Properties predicted by machine learning for materials that may not exist:

[ML-hybrid DFT (HSE06)] GeGaSe (C2/m): predicted band-gap energy = 1.10 eV
[ML-HSE06 on a learned potential's paths] Rb2Bi2(SeO3)3F2 (Cm, monoclinic), migration of the Rb vacancy, ion charge: 1, path: the easiest: barrier height for migration = 0.83 eV